ML-DFT-HSE06 gives rhombohedral BaRhF6 (R-3, rhombohedral) a predicted band gap E_g of 2.27 eV.

ML-r2SCAN+rVV10 with HSE06 band edges predicts that the tetragonal TaP(001)/tetragonal Ba2SnO4(001) contact (remark: this method failed a lab check) has an n-type Schottky barrier of 0.23 eV.

ML-DFT-r2SCAN predicts that BeTl2SiP4 (I-4) has a bulk modulus B_0 of 75 GPa.

ML-DFT-r2SCAN gives the (11-20) facet of rhombohedral NbNi2Pt6 (R3m, rhombohedral) a vacuum work function of 5.06 eV.